A fitted model's guesses for real and hypothetical materials.

CoCu2S4Zr (I-42m)
functional: ML-r2SCAN
electron polaron mass: 1.16 m_e

Cs2LaPuS4 (F-43m)
functional: ML-r2SCAN+rVV10
distance to the next conduction band of its spin: 0.02 eV

Nb4V8Ga6Sn3P3 (P4/nmm)
functional: ML-r2SCAN
hydrostatic bulk modulus: 128 GPa

In2TeO6 (P42/mnm)
functional: ML-r2SCAN
electron polaron binding: 71 meV

CuDy4MnO8 (F-43m)
functional: ML-r2SCAN
remark: 4f moments left out
magnon bandwidth: 6.3 meV

N28O4Zr23 (C2/m), at 300 K
functional: ML-r2SCAN
lattice thermal conductivity (c): 5.2 W/(m K)

LiMo2O8Y (P2/c)
functional: ML-r2SCAN
transverse sound speed: 2.39 km/s

MgS3Zr (R-3)
functional: ML-r2SCAN shifted to the HSE06 gap
refractive index at 589 nm (across c): 3.01

AuBaGe2Zn (I-4m2)
functional: ML-r2SCAN
least unscreened plasma energy over polarisations: 4.37 eV

Mo5Ti7 (C2/m)
functional: ML-r2SCAN
interband ε2 (0.75 eV): 75

Ba2O4Pt (Pbam)
functional: ML-r2SCAN
highest polar longitudinal frequency: 576 cm-1

Ga2MoS5Se2 (I4_1md)
functional: ML-r2SCAN+rVV10
electron mass (in the ab plane): 1.47 m_e